Rough figures, taken from calculations and perturbed at random

At the approximate HSE06 level, one Sc atom in place of a host Ga atom adjacent to one N atom in an interstitial position in wurtzite GaN (P63mc) shows a stabilization energy of the pair in Sc_Ga(0) + N_i(-1) → Sc_Ga–N_i(-1) of 0.78 eV.
At the approximate HSE06 level, As occupying one Si site and interstitial F side by side in 4H-SiC shows a binding energy (positive if they attract) (As_Si(+1) + F_i(-1) → As_Si–F_i(0)) of 0.25 eV.
According to approximate HSE06, a C atom occupying an Al site next to interstitial H in α-Al2O3 has a neutral binding energy of 5.32 eV.
At the approximate HSE06 level, the 1NN complex of the Sr_Hf substitutional defect with the Nb-on-Hf substitution in m-HfO2 (remark: the host may rearrange around Nb_Hf–Sr_Hf(+1); the host may rearrange around Sr_Hf(0)) shows a binding energy associated with Nb_Hf(+1) + Sr_Hf(0) → Nb_Hf–Sr_Hf(+1) of 0.4 eV.